Task: estimate the ML-r2SCAN meta-GGA result for V7MoN8 in P-6.
Answer: predicted E_gap 0.00 eV

Q: What does ML-r2SCAN meta-GGA give for LiIrSn2 in Cmcm?
A: The plasma frequency ωp is 4.21 eV.

Task: estimate the ML-HSE06 hybrid DFT result for CuCs(SeO4)F in P-1.
Answer: optical permittivity ε_opt 2.60

Q: What does ML-r2SCAN with HSE06 band edges give for a germanium dopant on an arsenic site in As2Hf2IrRh in No. 6 (defect formation energy minimized over growth conditions) (remark: further charges may be stable)?
A: The formation energy with the Fermi level at midgap is 0.10 eV.

Q: What does ML-r2SCAN meta-GGA give for glassy Al0.42La0.39Si0.12Ta0.07O1.63 (remark: a learned potential made the glass)?
A: The predicted bandgap with tail states is 4.27 eV.

Task: estimate the ML-r2SCAN meta-GGA result for Hg2Ni2OCl6 in Fd-3m.
Answer: conduction-band effective mass 0.38 m_e

Task: estimate the ML-r2SCAN+rVV10 with HSE06 band edges result for monolayer SnSe in contact with AuAl2 (111) (remark: this method failed a lab check).
Answer: n-type Schottky barrier 0.67 eV

Q: What does ML-r2SCAN+rVV10, averaged at 300 K give for C5H11F3N2 in P-1?
A: The mean hole effective mass mh* is 8.0 m_e.

Q: What does ML-r2SCAN+rVV10 give for amorphous Ga65Zn18Ge17 oxide (remark: a learned potential made the glass)?
A: The modulus of elasticity in tension is 100 GPa.

Task: estimate the ML-r2SCAN+rVV10 result for BaCl16Cs6MgRb6 in No. 5.
Answer: formation energy from the elements -2.33 eV atom⁻¹

Task: estimate the ML-r2SCAN meta-GGA result for a neutral Mo vacancy in In2MoO6 in P2/c (Mo-rich).
Answer: formation energy 13.69 eV

Q: What does ML-RPBE give for the (021) surface of SrAu3Sb in Cmcm?
A: The Ead of H using RPBE is 0.09 eV.

Q: What does ML-r2SCAN meta-GGA give for Al12Nb in No. 148?
A: The formation energy from the elements is -0.06 eV atom⁻¹.

Q: What does ML-r2SCAN with HSE06 band edges give for the copper vacancy in Cu2PbS4Zn in No. 121 (remark: further charges may be stable)?
A: The E(0/1-) - E_VBM is 0.02 eV.

Task: estimate the ML-r2SCAN with HSE06's shift result for non-crystalline GeO2-B2O3-BaO-SiO2 (molar ratio 50.3:17:21.1:11.7) (remark: a learned potential made the glass; this method failed a lab check).
Answer: predicted Eg (Tauc) 5.20 eV

Task: estimate the ML model of a dielectric-dependent hybrid + spin-orbit coupling result for the junction between NaNbO3 and YScO3 on a (001) KTaO3 substrate (remark: this method failed a lab check).
Answer: band offset CBM(YScO3) − CBM(NaNbO3) 3.36 eV

Q: What does ML-r2SCAN meta-GGA give for amorphous Li45Ta29La22Nb4 oxide (remark: a learned potential made the glass)?
A: The DC dielectric constant is 17.7.

Q: What does ML-HSE06 + spin-orbit coupling give for the junction between In0.25Ga0.75As0.625P0.375 and Cd0.4375Mg0.5625S0.375Se0.625 on a (001) GaAs substrate (remark: this method failed a lab check)?
A: The band offset VBM(In0.25Ga0.75As0.625P0.375) − VBM(Cd0.4375Mg0.5625S0.375Se0.625) is 1.29 eV.

Q: What does ML-r2SCAN meta-GGA give for Ti5RhSb2 in I4/mcm?
A: The bulk modulus B0 is 129 GPa.

Task: estimate the ML-r2SCAN meta-GGA result for B3P3H41C28 in No. 115.
Answer: r2SCAN-BTE orientationally averaged lattice thermal conductivity at room temperature in the isotopically pure limit 2.10 W/mK

Q: What does ML-r2SCAN+rVV10 give for Br6GdK3 in No. 5?
A: The predicted E_gap is 3.63 eV.

Task: estimate the ML-r2SCAN+rVV10 result for Cl2Zn(100) in No. 72.
Answer: surface energy 0.17 J/m^2

Task: estimate the ML-HSE06 hybrid DFT result for Hf2O5Zn in No. 194.
Answer: predicted E_gap 4.38 eV

Task: estimate the ML-r2SCAN meta-GGA result for FeMg14MnO16(011) in No. 47.
Answer: meta-GGA (r2SCAN) adsorption energy for *H 0.11 eV

Task: estimate the ML model of the study of adsorption in HSE06 (starting from r2SCAN's structures) result for the (102) surface of ZrTaAu in P4/nmm.
Answer: chlorine adsorption energy calculated with the HSE06 hybrid functional -2.71 eV

Q: What does ML-r2SCAN meta-GGA give for Ba6Co5N2(010) in No. 59?
A: The work function φ is 2.28 eV.

Q: What does ML-HSE06 + spin-orbit coupling give for the junction between In0.4375Ga0.5625As0.625P0.375 and GaAs on a (001) GaAs substrate (remark: this method failed a lab check)?
A: The band offset CBM(GaAs) − CBM(In0.4375Ga0.5625As0.625P0.375) is 0.14 eV.

Q: What does ML-r2SCANh give for LiZn4P3 in R-3m?
A: The optical permittivity ε_opt is 10.2.

Task: estimate the ML-r2SCAN+U+rVV10 result for Mg5Ni2O9 in No. 150.
Answer: predicted E_gap 1.88 eV

Q: What does ML-r2SCAN+rVV10 give for orthorhombic Cu3Ge (100)/rhombohedral Sb2Te2Se (0001) (remark: this method failed a lab check)?
A: The interface separation energy is 0.56 J/m^2.

Q: What does ML-r2SCAN meta-GGA give for Tl3RuO4 in P2/c?
A: The hole eff. mass is 2.38 m_e.

Q: What does ML-r2SCAN meta-GGA give for Co4Ge3As in Pm?
A: The formation energy from the elements is -0.10 eV atom⁻¹.